Machine-learned estimates follow: all values approximate what the named method would give, and none is a calculation or measurement. Some random noise has been added.

The association energy (neutral pair from neutral constituents, > 0 is attractive) for a zirconium–silicon defect pair (Zr$_{\mathrm{i}}$–Si$_{\mathrm{Ga}}$) in gallium antimonide, according to estimated HSE, is about 0.4 eV.
Within estimated r²SCAN, the segregation energy per atom (most stable interface position minus a position inside the semiconductor) for a single cobalt interstitial at the plane of contact between Nb4N5 and Si(001) (remark: an idealized interface) comes to about -1.26 eV.
In the case of an extra vanadium atom between lattice sites at the Mo3Ge/SiGe(110) interface (remark: an idealized interface), the interfacial segregation energy from estimated r²SCAN is about -2.7 eV.
For an overlayer of Bi(0001) on anti-anatase-structured Mo2N(100) with 8.9 sulfur atoms per square nanometre at the buried interface (remark: not checked against measurements), the separation energy per unit area (after relaxation, impurity kept on the side that minimizes the energy) at the estimated r²SCAN level of theory is 0.14 J m-2.
Turning to the Pd_i defect attached to a dopant-vacancy complex of composition In4V in diamond cubic elemental silicon, the estimated HSE interstitial detachment energy (cost of moving the added interstitial far from the cluster, all species neutral) amounts to 1.48 eV.
Estimated HSE puts the total binding energy (neutral cluster relative to all its separate neutral parts, positive if bound) for a dopant-vacancy complex of composition Se3V in Si-I at 8.02 eV.
When Sb on Ge's site next to interstitial Ru in diamond-cubic Ge (Fd-3m) is treated with estimated HSE, the E<sub>b</sub> for neutral pair from neutral constituents (positive means attraction) is 0.4 eV.
Result for substitutional magnesium on the Si site in the interfacial region of Pd2As/Si(001) (remark: an idealized interface), estimated r²SCAN level, segregation energy (energy change on moving the dopant from inside the semiconductor to its most stable interface site): -3.1 eV.
